Formula, Space group, System, Method, Remark, Result
Mo2C(101) on a Gd2Ti2O7(110) substrate, -, -, ML-r2SCAN+rVV10, this method failed a lab check, work per unit area to separate the interface into two free surfaces 1.62 J/m2
ZrNi2Ga on c-BN(110), -, -, ML-r2SCAN with HSE06 band edges, this method failed a lab check, electron Schottky barrier 2.83 eV
LaAu3C3, #160, (11-20)-oriented surface, ML-r²SCAN, -, specific surface energy 0.73 J/m2
Na4Hf2B5C6, #164, -, ML-r²SCAN, -, bulk modulus B_0 99 GPa
C11H12O5, P-1, -, ML-r2SCAN+rVV10, -, average electron effective mass 6.5 mₑ
"amorphous lanthanum hafnium silicon oxynitride (Hf/(La+Hf+Si) = 0.44, Si/(La+Hf+Si) = 0.11, N/(N+O) = 0.42)", -, -, ML-r2SCAN+rVV10, a learned potential made the glass, formation energy -2.78 eV/atom
amorphous Si0.44Te0.29Ga0.18Se0.09, -, -, an ML model of a learned potential, -, specific mass 4.28 g/cm³
amorphous Hf56Al30Si14 oxynitride with 58% N, -, -, ML-r²SCAN, a learned potential made the glass, dielectric constant κ (static) 17.9
Tl2PbMnF6, C2/m, -, ML-r2SCAN+rVV10, -, average electron effective mass 0.63 mₑ
NaCr2Ni2AgPd, #5, -, ML-r²SCAN, -, unscreened plasma frequency 2.36 eV
LaYCo4B4, #123, -, ML-r²SCAN, -, unscreened plasma frequency 3.43 eV
Rh3Sn4, #12, (20-3)-oriented surface, an ML model of the study of adsorption in HSE06 (starting from r2SCAN's structures), -, hybrid-DFT (HSE06) adsorption energy for *O 1.04 eV